Neural-network predictions for known or invented materials:

We ran ML-r2SCAN with HSE06 band edges on W on S's site in Sr3B2S6 [C2/c] (remark: further charges may be stable) and found that its acceptor level (0/−) above E_v is 2.54 eV.

We ran ML-r2SCAN with HSE06 band edges on O on F's site in BaTaF7 [Pa-3] (remark: further charges may be stable) and found that its acceptor level (0/−) above E_v is 3.84 eV.

When Li on Mg's site in MgZnSn2As4 [I-4] is calculated with ML-r2SCAN+rVV10 with HSE06 band edges (remark: further charges may be stable), the acceptor level (0/−) above E_v is 0.01 eV.

We ran ML-r2SCAN+rVV10 with HSE06 band edges on a N_O center in FeMgO2 [Pmn21] (remark: further charges may be stable) and found that its acceptor level (0/−) above E_v is 1.17 eV.